Machine-learning estimates, not calculations

estimated r2SCAN+rVV10 gives P4/mmm NbRu(101) on P63/mmc Nb2GaC(10-10) a work of separation of 3.65 J m⁻².
estimated r2SCAN+rVV10 predicts that the L12-ordered CuAu3 (100)/t-HfO2 (001) interface (remark: this method failed a lab check: work of separation) has a work of separation of 0.94 J m⁻².
estimated r2SCAN+rVV10 predicts that P4/nmm ZrS(001) on Pbam Pb3O4(100) (remark: this method failed a lab check: work of separation) has a work of separation of 1.29 J m⁻².
estimated r2SCAN+rVV10 gives the Cu3Au-type NbIr3 (110)/cubic ZrRu (100) interface a work of separation of 5.36 J m⁻².
estimated r2SCAN+rVV10 gives the cubic TiIr3 (111)/MgCu2-type HfMo2 (111) interface a work of separation of 5.91 J m⁻².
estimated r2SCAN+rVV10 gives the hexagonal calcium monophosphide (10-10)/monoclinic hafnium triselenide (101) interface a work of separation of 1.17 J m⁻².
estimated r2SCAN+rVV10 gives the hexagonal titanium diboride (10-12)/body-centered cubic tantalum (100) interface a work of separation of 4.53 J m⁻².
estimated r2SCAN+rVV10 gives the cubic iridium (111)/monoclinic niobium diantimonide (10-1) interface a work of separation of 2.69 J m⁻².